Crystal  Space group  System  Functional  Remark  Result
LiNiPt2  Fm-3m  -  ML-r2SCAN meta-GGA  -  electrical resistivity at 300 K 8.3 uOhm cm
Gd9Y3Sc4Br16O16  P-1  -  ML-r2SCAN+rVV10  -  me* 20.4 m0
Ga2GeO5  Cmcm  (100) surface, from the bulk band edges  ML-r2SCAN meta-GGA  -  E_vac − E_VBM 7.27 eV
a-SiO2/a-HfO2 interface with La–Hg oxide interlayer (cation ratio 75:25)  -  -  ML-r2SCAN meta-GGA  a learned potential made the glass; this method failed a lab check; the HfO2 is largely crystalline  Vth shift -0.783 V